Estimates, from a fitted model

# ML-estimated nanoindentation hardness [GPa]; ML-estimated Debye characteristic temperature [K]; ML-estimated enthalpy of formation [eV/atom]
SmTeClO3 = 2.77 250 -2.37
Mg2.061Ca0.8845Al0.008Pd0.0466 = 2.07 360 -0.14
V7Rh = 5.2 430 -0.20
Zr3Si2N = 12.0 500 -1.27
EuGdTlS3 (Pnma) = 1.73 210 -1.90
TmWN2 (Pnma, #62) = 17.3 450 -1.24
SrScSi2 = 5.7 400 -0.65
FeSiNiPt = 4.02 290 -0.45
Cd0.98Mn0.02S = 1.18 220 -0.78
Hf0.9Zr0.1B2 (P6/mmm, #191) = 20.3 730 -1.11
BV2 = 21.7 790 -0.60
Cu5Te3 = 1.22 220 -0.15
Al1.94Ga0.06O3 = 19.8 980 -3.45
YMnIn0.05Ge0.95 = 5.2 340 -0.67
Bi0.8Sb1.2O3 = 2.70 250 -1.39
V0.16Ni0.84 = 2.88 450 -0.11